Surrogate-model predictions for real and hypothetical materials (not calculations):

ML-r2SCAN gives a neutral vacant O site in O$_{2}$Zr$_{3}$ (Cmc2$_{1}$, No. 36) (O-rich) a formation energy of 5.7 eV.
ML-r2SCAN gives a neutral Pt vacancy in Cr3Fe12Pt5N5 (R3m) (Pt-rich) a formation energy of 1.2 eV.
ML-r2SCAN predicts that a neutral vacant Mn site in Mn$_{7}$Sc$_{4}$Sn$_{6}$ (Im$\bar{3}$m, No. 229) (Mn-rich) has a formation energy of 0.6 eV.
ML-r2SCAN gives a neutral O vacancy in BaLaNpO6 (P-31c) (O-rich) a formation energy of 2.5 eV.